Machine-learning estimates, not calculations

Within estimated r²SCAN+rVV10, CoPt (100)/Cu3Sn (100) is found to have a work per unit area to separate the interface into two free surfaces of 3.22 J m-2.
LaB6 (111)/SnS (100) was studied in estimated r²SCAN+rVV10 (remark: this method failed a lab check: work of separation), where its work per unit area to separate the interface into two free surfaces equals 0.53 J m-2.
La (001)/TaN (10−10) (tungsten carbide type) was studied in estimated r²SCAN+rVV10 (remark: this method has passed no lab check, and failed one on pairs that react), where its reversible work per unit area to separate the interface into two free surfaces equals 2.6 J m-2.
Within estimated r²SCAN+rVV10, P-31m Ta2N(11-2-1) on I4/mmm BaO2(110) (remark: this method failed a lab check: work of separation) is found to have a work per unit area to separate the interface into two free surfaces of 2.44 J m-2.